Surrogate-model predictions

According to ML-estimated r²SCAN+rVV10, Fd-3m ZnCr2O4(100) on Pa-3 RuSe2(100) has a work per unit area to separate the interface into two free surfaces of 1.71 J/m^2.
At the ML-estimated r²SCAN+rVV10 level, a fluorite-type NiSi2(110)/cubic SrMg(100) junction shows a work per unit area to separate the interface into two free surfaces of 1.87 J/m^2.
At the ML-estimated r²SCAN+rVV10 level, a cubic YMg(100)/rhombohedral Bi2GeTe4(0001) junction (remark: this method failed a lab check: work of separation) shows a work per unit area to separate the interface into two free surfaces of 2.41 J/m^2.
According to ML-estimated r²SCAN+rVV10, a tetragonal TiSb2(101)/trigonal Ag2F(10-10) junction has a work per unit area to separate the interface into two free surfaces of 1.69 J/m^2.
According to ML-estimated r²SCAN+rVV10, a monoclinic Te2O5(100)/orthorhombic Bi2O2S(021) junction has a work per unit area to separate the interface into two free surfaces of 0.61 J/m^2.
At the ML-estimated r²SCAN+rVV10 level, a monoclinic Ga2S3(010)/cubic ZrO2(111) junction shows a work per unit area to separate the interface into two free surfaces of 0.52 J/m^2.
At the ML-estimated r²SCAN+rVV10 level, an A15 Nb3Te(100)/cubic LaNi2(100) junction shows a work per unit area to separate the interface into two free surfaces of 3.55 J/m^2.
According to ML-estimated r²SCAN+rVV10, a CsCl-type TbZn(111)/cubic SrMg(110) junction has a work per unit area to separate the interface into two free surfaces of 1.53 J/m^2.
According to ML-estimated r²SCAN+rVV10, Pm-3n Nb3Pt(110) on Pnnm FeAs2(010) (remark: this method failed a lab check: work of separation) has a work per unit area to separate the interface into two free surfaces of 3 J/m^2.
At the ML-estimated r²SCAN+rVV10 level, a tetragonal MnPd(110)/cubic AcH2(111) junction shows a work per unit area to separate the interface into two free surfaces of 2 J/m^2.
At the ML-estimated r²SCAN+rVV10 level, a B2 VTc(110)/orthorhombic SrHfO3(001) junction (remark: this method failed a lab check: work of separation) shows a work per unit area to separate the interface into two free surfaces of 2.17 J/m^2.
According to ML-estimated r²SCAN+rVV10, a hexagonal LiO(10-10)/cubic ZnSe(110) junction has a work per unit area to separate the interface into two free surfaces of 0.28 J/m^2.
According to ML-estimated r²SCAN+rVV10, a L12 VIr3(111)/hexagonal Nb2GaC(0001) junction has a work per unit area to separate the interface into two free surfaces of 5.86 J/m^2.
At the ML-estimated r²SCAN+rVV10 level, a rutile IrO2(110)/hexagonal Ti2AlC(0001) junction shows a work per unit area to separate the interface into two free surfaces of 5.87 J/m^2.
At the ML-estimated r²SCAN+rVV10 level, a rutile RuO2(101)/monoclinic Ta2Te3(20-1) junction shows a work per unit area to separate the interface into two free surfaces of 0.47 J/m^2.
According to ML-estimated r²SCAN+rVV10, an orthorhombic Y3Ge4(001)/orthorhombic Pt2Ge3(100) junction has a work per unit area to separate the interface into two free surfaces of 2.51 J/m^2.
At the ML-estimated r²SCAN+rVV10 level, an orthorhombic BeSiN2(010)/orthorhombic Si2N2O(110) junction shows a work per unit area to separate the interface into two free surfaces of 3.75 J/m^2.
According to ML-estimated r²SCAN+rVV10, a fcc Pd(111)/B2 PrMg(111) junction has a work per unit area to separate the interface into two free surfaces of 3.94 J/m^2.
According to ML-estimated r²SCAN+rVV10, a perovskite CaSnO3(100)/perovskite PrScO3(100) junction has a work per unit area to separate the interface into two free surfaces of 3.16 J/m^2.
According to ML-estimated r²SCAN+rVV10, Fm-3m Co2MnSi(111) on Pm-3m PrMg(110) has a work per unit area to separate the interface into two free surfaces of 3.22 J/m^2.
According to ML-estimated r²SCAN+rVV10, a rhombohedral Ti8C5(01-12)/tetragonal ZrO2(101) junction (remark: this method failed a lab check: work of separation) has a work per unit area to separate the interface into two free surfaces of 2.29 J/m^2.
According to ML-estimated r²SCAN+rVV10, Cmcm ZrSi2(010) on Cmcm HfGe2(010) has a work per unit area to separate the interface into two free surfaces of 4.13 J/m^2.
According to ML-estimated r²SCAN+rVV10, a monoclinic Ni5Ge3(100)/cubic InAs(110) junction (remark: this method failed a lab check: work of separation) has a work per unit area to separate the interface into two free surfaces of 1.89 J/m^2.
According to ML-estimated r²SCAN+rVV10, the Hf(0001)/B-terminated aluminium diboride-type YB2(0001) interface (remark: this method has passed no lab check, and failed one on pairs that react) has a reversible work per unit area to separate the interface into two free surfaces of 7.56 J/m^2.
According to ML-estimated r²SCAN+rVV10, a B2 TbMg(100)/cubic CdSe(110) junction (remark: this method failed a lab check: work of separation) has a work per unit area to separate the interface into two free surfaces of 2.27 J/m^2.
At the ML-estimated r²SCAN+rVV10 level, a mullite-type Bi2Al4O9(010)/trigonal Sm2O2Se(01-11) junction shows a work per unit area to separate the interface into two free surfaces of 0.41 J/m^2.
At the ML-estimated r²SCAN+rVV10 level, a rhombohedral KSmS2(0001)/hexagonal MoS2(0001) junction shows a work per unit area to separate the interface into two free surfaces of 0.26 J/m^2.
According to ML-estimated r²SCAN+rVV10, Fddd TiSi2(111) on Pm-3m ZrIr3(110) has a work per unit area to separate the interface into two free surfaces of 5.17 J/m^2.
At the ML-estimated r²SCAN+rVV10 level, P63/mmc Nb2GaC(0001) on Fm-3m RbBr(100) (remark: this method failed a lab check: work of separation) shows a work per unit area to separate the interface into two free surfaces of 0.47 J/m^2.
At the ML-estimated r²SCAN+rVV10 level, a tetragonal Zr5Te4(100)/rutile RuO2(100) junction shows a work per unit area to separate the interface into two free surfaces of 3.15 J/m^2.
At the ML-estimated r²SCAN+rVV10 level, F-43m NiMnSb(111) on Fd-3m Ge(111) (remark: this method failed a lab check: work of separation) shows a work per unit area to separate the interface into two free surfaces of 2.78 J/m^2.
At the ML-estimated r²SCAN+rVV10 level, Fm-3m Th(111) on R-3m AgScO2(11-20) (remark: this method failed a lab check: work of separation) shows a work per unit area to separate the interface into two free surfaces of 3.1 J/m^2.